A fitted model's guesses for possibly hypothetical materials

formula; symmetry; system; theory; remark; result
Re(10-10)–single-layer PtSe2 interface; -; -; ML-r²SCAN+rVV10 with HSE06 band edges; this method failed a lab check; electron Schottky barrier 1.52 eV
melt-quenched amorphous Se-Ge-Ga-Si (22 at.% Ge, 20 at.% Ga and 8 at.% Si, balance Se); -; -; ML-r²SCAN+D3; a learned potential made the glass; formation energy per atom -0.29 eV atom⁻¹
Rb2S3(010) (Cmc2_1) with a ScAlN2(110) (Pmc2_1) [wurtzite (10-10)] overlayer; -; -; ML-r²SCAN+rVV10; this method failed a lab check; W_sep 0.81 J/m²
(112)-oriented tetragonal Cu4 P3 Pr2 surface; I-4m2; -; ML-r²SCAN; -; E_vac − E_F 3.79 eV
cubic As2 K1 Rb1 S6 Sr2; P2_13; -; ML-GGA-PBEsol; -; B_0 21.6 GPa
AgPt(SeO4)2; C2/m; -; ML-r²SCAN; -; formation energy from the elements -0.53 eV atom⁻¹
cubic Al1 Sn3; Fm-3m; Al and Sn on each other's sites, charge: 0; ML-r²SCAN; -; formation energy of a close antisite pair 0.10 eV
tetragonal C1 Ga1 Ni1 Sc2; P4/mmm; -; ML-r²SCAN; -; formation energy from the elements -0.56 eV atom⁻¹
La2Ge3; Immm; (110) surface; ML-r²SCAN; -; E_vac − E_F 3.37 eV
Y4Te2OS; P2/m; -; ML-HSE; -; estimated electronic band gap 0.00 eV
Sr6Au23Ga; Fm-3m; -; ML-r²SCAN; -; rigidity modulus 16.3 GPa
BaSn2Te2Se; P-3m1; Sn and Te on each other's sites, charge: 0; ML-r²SCAN+rVV10; -; formation energy of a close antisite pair 2.31 eV
Pb2OClF(010) (Cmme) with a TiN(100) (Fm-3m) overlayer; -; -; ML-r²SCAN+rVV10; this method failed a lab check; W_sep 0.47 J/m²
SrAg2O3; Pmmn; neutral Ag vacancy, Ag-rich; ML-r²SCAN; -; E_form 1.08 eV
monoclinic Bi1 Sb7 Te12; C2/m; W dopant on a Sb site, under the most favorable growth conditions for the defect; ML-r²SCAN+rVV10 with HSE06 band edges; further charges may be stable; midgap formation energy 2.06 eV
BeLa2GeN4; I-4; -; ML-r²SCAN; -; rigidity modulus 62 GPa
orthorhombic F1 O4 Sr2 V1; Pbcm; -; ML-r²SCAN; without LO-TO splitting; maximum zone-center phonon frequency (no LO-TO splitting) 908 cm⁻¹
monoclinic Mn3 Na2 O12 V3; C2/c; -; ML-HSE; -; electronic contribution to the dielectric constant 4.42
(0001)-oriented trigonal Ba4 Bi2 In1 Nb3 Ti4 surface; P3m1; -; an ML model of the study of adsorption in HSE06 (starting from r²SCAN's structures); -; energy of hydrogen adsorption with the Heyd–Scuseria–Ernzerhof (HSE06) functional -0.49 eV
Nb6Mo5Ru; Immm; (001) surface; ML-r²SCAN; -; E_vac − E_F 4.45 eV
InAs1−xPx (x = 0.6875)/In0.3125Al0.6875As0.9375Sb0.0625 heterostructure, (001) orientation, at the in-plane lattice constant of In0.125Al0.0625Ga0.8125As; -; -; ML-HSE06 with spin–orbit coupling; this method failed a lab check; conduction band lineup (In0.3125Al0.6875As0.9375Sb0.0625 measured from InAs0.3125P0.6875) 0.63 eV
melt-quenched amorphous lanthanum silicon magnesium oxide (Si/(La+Si+Mg) = 0.22, Mg/(La+Si+Mg) = 0.2); -; -; an ML model of a learned potential; -; mass density (ρ) 5.12 g cm⁻³
Ba6Y2W3O18; Immm; (103) surface; ML-r²SCAN; -; E_surf 1.06 J/m²
(211)-oriented tetragonal Ni30 Sc1 Si9 surface; I4/m; -; ML-RPBE; -; N adsorption energy (RPBE) -0.36 eV
rhombohedral Al1 Cu1 O2; R-3m; H in an interstitial position; ML-DD-RSH-CAM; further charges may be stable; (0/+1) CTL above the VBM 1.12 eV
Cd2SnTiN4; Pmn21; -; ML-r²SCAN; -; rigidity modulus 48.8 GPa
InP/Al0.6875Ga0.3125As0.4375Sb0.5625 heterostructure, (001) orientation, at the in-plane lattice constant of InAs; -; -; ML-HSE06 with spin–orbit coupling; this method failed a lab check; conduction band lineup (Al0.6875Ga0.3125As0.4375Sb0.5625 measured from InP) 0.71 eV
Zn5Cd2Hg2Se8S; P-1; Al on Zn's site, in the growth that favours it most; ML-r²SCAN+rVV10 with HSE06 band edges; further charges may be stable; midgap formation energy -0.07 eV
hexagonal Ga1 K6 Na3 Sb4; P6_3/mmc; Eu dopant on a Na site; ML-r²SCAN+rVV10 with HSE06 band edges; further charges may be stable; (0/+1) CTL above the VBM 1.13 eV
Hf(0001) (P6_3/mmc) with a PtCoO2(0001) (R-3m) overlayer; -; -; ML-r²SCAN+rVV10; this method failed a lab check; W_sep 6.96 J/m²
(10-11)-oriented rhombohedral K3 Na1 O8 Rb2 Ta2 surface; R3m; -; ML-r²SCAN; -; ionisation energy 4.18 eV
tetragonal Ni1 P1 Rb1; P4/nmm; -; ML-r²SCAN; -; B_0 21.2 GPa